CuTeSe in P213; ML-DFT-r2SCAN; bulk modulus 66 GPa
Sr2TaAs2 in C2/m; ML-r2SCAN+rVV10; bulk modulus 48 GPa
CaPd4As6 in C2/c; ML-DFT-r2SCAN; bulk modulus 104 GPa
MgPtIn in F-43m; ML-DFT-r2SCAN; bulk modulus 95 GPa
Y2Os2Si2B in C2/m; ML-DFT-r2SCAN; bulk modulus 141 GPa
Mg2IrAl8 in P4/mmm; ML-DFT-r2SCAN; bulk modulus 88 GPa
CaCo2Pt in P4/mmm; ML-DFT-r2SCAN; bulk modulus 92 GPa
LaSrPt2Ga4 in Amm2; ML-DFT-r2SCAN; bulk modulus 72 GPa